Estimates, from a fitted model

For each compound: ML-estimated direct gap [electron-volts]; ML-estimated forbidden gap [eV]
Al0.53In0.47P is 2.53 2.3
NiAl2Se4 (P-3m1, #164) is 1.42 1.4
ordered LiAlSe0.5S1.5 is 4.56 4.4
CsCdPS4 is 3.77 3.4
LuAuS2 is 3.06 2.5
Ga4Co2PbS9 is 1.90 1.9
Al0.39Ga1.61O3 is 5.43 5.2
MnNCl is 3.04 3.3
Rb2RhN2 is 1.11 0.77
Ba8Sn6PbO21 is 3.85 3.4
GeSe3 is 1.90 1.8
Zn3STe2 is 2.46 2.4
La0.7Bi1.3Se3 is 0.92 0.50
Na2RuC2 is 1.60 1.6
Ta0.5Hf0.5N0.81O1.19 is 2.66 2.2
Hg3N2 is 0.99 0.9
K2AuSbS3 is 2.49 2.2
Ca6AlN5 (P63/mcm, #193) is 2.56 2.2
Cs2Ta4O11 is 4.31 3.9
Rb2CoP2Se5 is 1.53 1.6
Si0.96In0.04 is 1.39 0.9
Cs2AgBiBr1.06I4.94 is 2.06 2.0
GeS0.7Se0.3 is 1.45 1.4
SrGaAgSe3 is 2.20 2.0